ML-r2SCAN+rVV10 predicts that AgAuBr2Cl2 in C2/c has an E$_{CB2}$ − E$_{CB1}$ of 0.1 eV.